SiBr2F10 (space group P21/c, #14)
functional: ML-r2SCAN+rVV10
electron band mass: 4.6 m₀

Ga3Cl8F9 (space group P2/c)
functional: ML-r2SCAN+rVV10
electron band mass: 3.1 m₀

Li2Cu2WO6 (space group C2/m, #12)
functional: ML-r²SCAN
electron band mass: 5.4 m₀

Na2MgSnF6 (space group R3, #146)
functional: ML-r²SCAN
electron band mass: 1.08 m₀

RhCoO3 (space group Pnma, #62)
functional: ML-r2SCAN+U
electron band mass: 3.3 m₀

AuGaZrO4 (space group C2/c, #15)
functional: ML-r2SCAN+rVV10
electron band mass: 0.56 m₀

thallium bismuth ditelluride (space group R-3m, #166)
functional: ML-r2SCAN+rVV10
electron band mass: 0.138 m₀

BaNiIrO6 (space group P312, #149)
functional: ML-r2SCAN+U
electron band mass: 5.7 m₀

Na3Ag3P2 (space group R-3m)
functional: ML-r²SCAN
electron band mass: 0.231 m₀

copper(II) metaborate (space group C2/m, #12)
functional: ML-HSE06 with spin-orbit coupling where it matters
electron band mass: 9.9 m₀

Cs2Al2Tl2Cd3Ag4F20 (space group R-3, #148)
functional: ML-r²SCAN
electron band mass: 0.87 m₀

C10H24CdI2N4S2 (space group P-1)
functional: ML-r2SCAN+rVV10
electron band mass: 3.3 m₀

NaTlMgBr6 (space group P312)
functional: ML-r2SCAN+U+rVV10
electron band mass: 0.58 m₀

Cs2LiIn6PO13 (space group I4/m, #87)
functional: ML-r²SCAN
electron band mass: 0.35 m₀

CsCeSO4 (space group Imma, #74)
functional: ML-r2SCAN+U
electron band mass: 18.3 m₀

CrSb5O12 (space group C2)
functional: ML-r2SCAN+U
electron band mass: 0.95 m₀

Ba2LaSbO6 (space group R-3, #148)
functional: ML-r²SCAN
electron band mass: 0.57 m₀

FeCdNp2O8 (space group Cmmm, #65)
functional: ML-r²SCAN
electron band mass: 4.8 m₀

rhombohedral double perovskite Ba2BiSbO6
functional: ML-r²SCAN
electron band mass: 0.38 m₀

DyYAg2Se4 (space group Fmm2, #42)
functional: ML-r²SCAN
electron band mass: 0.37 m₀

Ga3BiSe7 (space group C2/c, #15)
functional: ML-r²SCAN
electron band mass: 0.45 m₀

Tl2Y2SeS3 (space group C2, #5)
functional: ML-r2SCAN+rVV10
electron band mass: 0.70 m₀

RbKAuSb (space group Amm2, #38)
functional: ML-r2SCAN+rVV10
electron band mass: 0.34 m₀

CuBe2CoO4 (space group R-3m, #166)
functional: ML-r2SCAN+U
electron band mass: 1.31 m₀

LuTa3O9 (space group P21/m)
functional: ML-r²SCAN
electron band mass: 1.20 m₀

C2H7N3O3 (space group Pna21, #33)
functional: ML-r2SCAN+rVV10
electron band mass: 8.0 m₀

RbLiNd2W4O16 (space group C2/c)
functional: ML-r²SCAN
electron band mass: 6.7 m₀

Rb2NaAsCl6 (space group R-3, #148)
functional: ML-r2SCAN+rVV10
electron band mass: 0.97 m₀

K3Co2GeS3O16 (space group P-1, #2)
functional: ML-r2SCAN+U
electron band mass: 24.9 m₀

BaY2Ge2S7F2 (space group P-1)
functional: ML-r²SCAN
electron band mass: 1.25 m₀

Ba6TiGe2S6O6 (space group C2/m, #12)
functional: ML-r²SCAN
electron band mass: 3.4 m₀

CsK3Ag2Sb2S8 (space group P-1, #2)
functional: ML-r2SCAN+rVV10
electron band mass: 0.73 m₀